Estimates from a network trained on simulations for known or invented materials.

Formula, Space group, System, Functional, Remark, Result
VO(OK), "Pnma, no. 62", -, ML-r²SCAN+U, -, K_0 81 GPa
LiMg2Al2VO8, "Imm2, no. 44", -, ML-r²SCAN+U+rVV10, -, formation energy per atom -2.92 eV per atom
NiRu2Pt2, "I4/mmm, no. 139", -, ML-r2SCAN meta-GGA, -, K_0 277 GPa
Ca2V3O8, C2/m, -, ML-r²SCAN+U, -, formation energy per atom -2.85 eV per atom
monolayer α-In2Se3 (octahedral In down) on Pd(111), -, -, ML-r²SCAN+rVV10, -, work of adhesion W_adh for rigid separation 1.64 J m⁻²
CoCr on an a-Al2O3 substrate, -, -, ML-r2SCAN meta-GGA, a learned potential made the glass; this method failed a lab check, effective work function of the metal on the dielectric 4.24 eV
SrHfO3/BaSnO3 on SrHfO3(001), -, -, an ML model of a dielectric-dependent hybrid with spin–orbit coupling, this method failed a lab check, conduction band lineup (BaSnO3 measured from SrHfO3) -3.32 eV
ordered LiTa0.25Nb0.75O3, "R3, no. 146", -, ML-HSE06 hybrid DFT, -, predicted bandgap energy 5.06 eV
Au(111) contact to Bi2Te3 monolayer, -, -, ML-r²SCAN+rVV10 with HSE06 band edges, this method failed a lab check, electron Schottky barrier -0.60 eV
KGaTe, Imma, at 300 K, ML-r²SCAN+rVV10, -, κ_lat without phonon-isotope scattering 1.18 W/(m·K)
Sr3CaO4, Cmmm, "Cl on O's site, in the growth that favours it most", ML-r²SCAN with HSE06 band edges, further charges may be stable, ΔH_f (E_F = E_VBM + E_g/2) -0.10 eV
SrScF5, "C2/c, no. 15", -, ML-r2SCAN meta-GGA, -, G-modulus 31.4 GPa